Estimates, from a fitted model

Columns: ML-estimated thermal conductivity [W/(m K)]; ML-estimated volume per atom [Å^3]; ML-estimated formation enthalpy [eV/atom]; ML-estimated Debye characteristic temperature [kelvins]; ML-estimated temperature of fusion [K]
Cs<sub>2</sub>Ni<sub>4</sub>Se<sub>5</sub>: 1.3, 25.7, -0.67, 149, 1158
CsAsO<sub>3</sub>: 1.7, 19.94, -1.79, 203, 887
Gd<sub>2</sub>W<sub>1.5</sub>Mo<sub>1.5</sub>O<sub>12</sub>: 2.0, 14.80, -2.66, 307, 1466
copper diiodide: 1.5, 32.1, -0.23, 134, 649
CsSiO2N4: 2.2, 16.61, -0.95, 280, 776
YbMg2Tl2: 30, 25.8, -0.30, 172, 911
Al<sub>2</sub>Ge<sub>9</sub>N<sub>14</sub>: 20, 11.73, -0.44, 645, 1776
Ce2FeTe4S: 1.2, 26.8, -1.27, 201, 1486